In on GaAs(110) by ML-DFT (r2SCAN) -> interface energy 0.35 J/m²
CdZnTe2(001) covered by ScAl3 by ML-DFT (r2SCAN) -> interface energy 0.44 J/m²
CoPt on GaN(000-1) by ML-DFT (r2SCAN) -> interface energy 1.35 J/m²
Zr3Cu4Si2 on Si(111), with segregated B by ML-DFT (r2SCAN) -> interface energy 0.53 J/m²
diamond(001) covered by TiAl by ML-DFT (r2SCAN) -> interface energy 2.78 J/m²
Si(111) covered by EuSi2 by ML-DFT (r2SCAN) -> interface energy 0.70 J/m²
Ga2AsP(001) covered by ZrMo2 by ML-DFT (r2SCAN) -> interface energy -0.07 J/m²
AlGaAs2(110) covered by Ni3B by ML-DFT (r2SCAN) -> interface energy 1.05 J/m²
Mo3Si on AlGaSb2(110) by ML-DFT (r2SCAN) -> interface energy 1.46 J/m²
AlGaN2(10-10) covered by Sc by ML-DFT (r2SCAN) -> interface energy -3.89 J/m²
Ge(110) covered by Mo3P by ML-DFT (r2SCAN) -> interface energy 1.12 J/m²
AlSb(001) covered by Au3Cu by ML-DFT (r2SCAN) -> interface energy 0.10 J/m²
Si(110) covered by Ca5Au3, with Hf segregated at the interface by ML-DFT (r2SCAN) -> interface energy 0.24 J/m²
β-Ga2O3(-201) covered by Ni3Sb by ML-DFT (r2SCAN) -> interface energy 1.23 J/m²
GaAs(001) covered by VNi2 by ML-DFT (r2SCAN) -> interface energy 1.00 J/m²
CoAl on InAlAs2(001) by ML-DFT (r2SCAN) -> interface energy 1.39 J/m²
BeTe(001) covered by Hf2Ga3 by ML-DFT (r2SCAN) -> interface energy 0.87 J/m²
VGe2 on InAs(001) by ML-DFT (r2SCAN) -> interface energy 1.12 J/m²
GaN(0001) covered by AuGa2 by ML-DFT (r2SCAN) -> interface energy 1.27 J/m²
c-BN(001) covered by Eu by ML-DFT (r2SCAN) -> interface energy 2.28 J/m²
AlGaSb2(001) covered by ScPd2Ga by ML-DFT (r2SCAN) -> interface energy 0.44 J/m²
Ti2Ga on GaSb(001) by ML-DFT (r2SCAN) -> interface energy 0.73 J/m²
ZnTe(110) covered by PdSn4 by ML-DFT (r2SCAN) -> interface energy 0.58 J/m²
β-Ga2O3(001) covered by Y5Ge3 by ML-DFT (r2SCAN) -> interface energy -3.86 J/m²